According to ML-DFT (r2SCAN), amorphous Te87Hf13 oxide (remark: a learned potential made the glass) has a static dielectric constant of 20.8.

At the ML-DFT (r2SCAN) level, amorphous W75Y17Sr8 oxide (remark: a learned potential made the glass) shows a static dielectric constant of 10.6.

At the ML-DFT (r2SCAN) level, Si0.51Ga0.31Ta0.18O1.935 glass (remark: a learned potential made the glass) shows a static dielectric constant of 6.72.

At the ML-DFT (r2SCAN) level, Ge0.23Sb0.2Se0.57 glass (remark: a learned potential made the glass) shows a static dielectric constant of 18.9.

At the ML-DFT (r2SCAN) level, amorphous Si36Al35B29 oxide (remark: a learned potential made the glass) shows a static dielectric constant of 4.79.

According to ML-DFT (r2SCAN), Sn0.39Na0.36In0.25O1.335 glass (remark: a learned potential made the glass) has a static dielectric constant of 12.8.

At the ML-DFT (r2SCAN) level, In0.38Ba0.24Ge0.23Zn0.15O1.42 glass (remark: a learned potential made the glass) shows a static dielectric constant of 13.2.

At the ML-DFT (r2SCAN) level, Al0.78Si0.18Sr0.04O1.57 glass (remark: a learned potential made the glass) shows a static dielectric constant of 7.8.